Estimates, from a fitted model

Columns: ML-estimated band gap [eV]; ML-estimated thermal conductivity [W/m·K]; ML-estimated static dielectric constant ε_s
Ga1.7Cu0.3Te2.95: 0.98 2.48 12.4
Nd3SCl3O6: 5.41 1.53 12.1
Yb$_{0.5}$P$_{0.5}$Al$_{0.5}$As$_{0.5}$: 1.19 3.99 16.1
Sn0.96Hg0.04Se0.87S0.1I0.03: 0.90 0.67 47.6
Ti$_{3}$Pt$_{4}$As$_{4}$: 0.66 4.49 22.7
Y$_{3}$CuSiO$_{7}$: 3.25 2.23 13.2
Ce(GaSe$_{2}$)$_{3}$: 1.97 0.89 12.9
Cs2Sn3(AlO5)2: 3.98 3.48 10.6